formula  symmetry  theory  distance to the next conduction band [eV]
hexagonal Al3 K1 O9 Sn2  P6₃/mmc, hexagonal  ML-r2SCAN meta-GGA  0.80
triclinic Ge2 H5 K1 N3 O4 P1 S1  P1̄, triclinic  ML-r2SCAN+rVV10  0.76
monoclinic Be2 K2 O5 Rb4  C2/m, monoclinic  ML-r2SCAN meta-GGA  1.94
tetragonal Cu4 I1 Rb5  P4/mmm, tetragonal  ML-r2SCAN meta-GGA  0.39
orthorhombic Cd2 Mg1 O3  Imm2, orthorhombic  ML-r2SCAN meta-GGA  4.56
monoclinic Se2 Sn1 Sr1  P2₁/c, monoclinic  ML-r2SCAN+rVV10  0.10
Li2BaGeO4  P3121  ML-r2SCAN meta-GGA  0.99
monoclinic Cs1 O8 P2 Ta1  C2/m, monoclinic  ML-r2SCAN meta-GGA  0.32
monoclinic Cd1 Se6 Sr5  C2/m, monoclinic  ML-r2SCAN+rVV10  0.93
rhombohedral F6 Pd1 Si1  R3̄, rhombohedral  ML-r2SCAN meta-GGA  0.38
triclinic C₆H₈N₆U  P1̄, triclinic  ML-r2SCAN+rVV10  0.05
Al2Te5  I4/m  ML-r2SCAN+rVV10  0.26
C5H3Se2HgI2N  C2/c  ML-r2SCAN+rVV10  0.01
monoclinic Bi1 S6 Sc2 Tl3  C2/m, monoclinic  ML-r2SCAN+rVV10  0.61
BeH2  Ibam  ML-r2SCAN meta-GGA  0.70
triclinic C₁₂H₁₂Cl₄P₂Ta  P1̄, triclinic  ML-r2SCAN+rVV10  0.09
orthorhombic Ba1 Bi1 In2 S6  Pmc2₁, orthorhombic  ML-r2SCAN meta-GGA  0.02
RbICl  C2/m  ML-r2SCAN+rVV10  2.60
orthorhombic Cl4 Na3 Nb1 O3 Zn1  Pnma, orthorhombic  ML-r2SCAN meta-GGA  0.00
monoclinic C₅H₇Ga₉  Pc, monoclinic  ML-r2SCAN+rVV10  0.35
orthorhombic Ba11 Bi2 Nb6 O31  Cmc2₁, orthorhombic  ML-r2SCAN meta-GGA  0.07
orthorhombic Cu1 O1 Tl1  Pnma, orthorhombic  ML-r2SCAN+rVV10  0.11
orthorhombic Cs2 Sb2 Zr1  Ibam, orthorhombic  ML-r2SCAN+rVV10  0.09
AuScHfO5  P1  ML-r2SCAN meta-GGA  1.83
monoclinic La1 Mg3 P3  P2/c, monoclinic  ML-r2SCAN meta-GGA  0.09
monoclinic Cl21 K3 Li3 Rb7 Te2  Cc, monoclinic  ML-r2SCAN+rVV10  0.05
monoclinic Li1 Mn2 Na3 O6  C2/m, monoclinic  ML-r2SCAN meta-GGA  0.22
hexagonal Ga3 In2 S4 Se1  P6₃/mmc, hexagonal  ML-r2SCAN+rVV10  0.11
monoclinic Ba3 O19 P4 U2  C2/c, monoclinic  ML-r2SCAN meta-GGA  0.00
triclinic Fe1 In1 O4 Zn1  P1̄, triclinic  ML-r2SCAN meta-GGA  0.71
triclinic C₉H₁₁CdFN₆O  P1̄, triclinic  ML-r2SCAN+rVV10  0.07
triclinic Cl4 H6 S1  P1̄, triclinic  ML-r2SCAN+rVV10  0.21